Surrogate-model predictions

According to estimated r2SCAN+rVV10, the tungsten diboride (10$\bar{1}$2)/titanium nitride (100) interface has an interfacial work of separation of 2.6 J/m^2.
According to estimated r2SCAN+rVV10, C2/m NbAs2(20-1) on Fm-3m La(100) has an interfacial work of separation of 3.1 J/m^2.